Machine-learning estimates (not calculations).

* CaB2O4(101) (Pbcn)/Na3OCl(110) (Pm-3m) stack, lattice match 2: ML-r²SCAN+rVV10 (remark: this method failed a lab check) work of separation 0.69 J/m²
* K2CeNiO4 in P2/m: ML-r²SCAN+U shear modulus 43.7 GPa